Approximate values from a learned model for known or invented materials (not calculations)

Within an ML model of a dielectric-dependent hybrid with spin–orbit coupling, the junction between LaLuO3 and KNbO3 (substrate: BaSnO3(001)) (remark: this method failed a lab check) is found to have a VBO (first layer − the second layer) of 0.01 eV.